Machine-learning estimates, not calculations

| Crystal | Functional | Remark | Result |
|---|---|---|---|
| orthorhombic NiGe(101) on top of spinel MgSc2S4(110) | ML-predicted r²SCAN+rVV10 | this method failed a lab check: work of separation | ideal work of separation (W_sep) 1.1 J m-2 |
| Ta-terminated tungsten carbide-type TaN(0001)–V(110) interface | ML-predicted r²SCAN+rVV10 | this method has passed no lab check, and failed one on pairs that react | separation work 5.7 J m-2 |
| C49-type TiSi2(010)–Ir(111) interface | ML-predicted r²SCAN+rVV10 | this method has passed no lab check, and failed one on pairs that react | separation work 4.6 J m-2 |
| cubic Mg2Sn(110) on top of tetragonal AgTcO4(112) | ML-predicted r²SCAN+rVV10 | - | ideal work of separation (W_sep) 1.7 J m-2 |
| rock-salt NdSb(100) on top of cubic HfPdSn(100) | ML-predicted r²SCAN+rVV10 | this method failed a lab check: work of separation | ideal work of separation (W_sep) 2 J m-2 |
| FeB-type ZrGe(001) on top of hexagonal LaGa2(0001) | ML-predicted r²SCAN+rVV10 | - | ideal work of separation (W_sep) 2 J m-2 |
| I41/amd Sn(110) on P4/mmm MnAl(001) | ML-predicted r²SCAN+rVV10 | - | ideal work of separation (W_sep) 2.6 J m-2 |
| orthorhombic Cu3Sn(100) on top of hexagonal TaSi2(0001) | ML-predicted r²SCAN+rVV10 | - | ideal work of separation (W_sep) 3 J m-2 |
| rock-salt InTe(100) on top of cubic TaC(100) | ML-predicted r²SCAN+rVV10 | - | ideal work of separation (W_sep) 1.3 J m-2 |
| NaTl-type LiGa(111) on top of CsCl-type PrHg(110) | ML-predicted r²SCAN+rVV10 | - | ideal work of separation (W_sep) 1.3 J m-2 |
| hexagonal Co(0001) on top of cubic ScNiBi(110) | ML-predicted r²SCAN+rVV10 | this method failed a lab check: work of separation | ideal work of separation (W_sep) 2.8 J m-2 |
| F-43m ZnTe(111)B on Pnma Ca2Ge(100) | ML-predicted r²SCAN+rVV10 | - | ideal work of separation (W_sep) 1.2 J m-2 |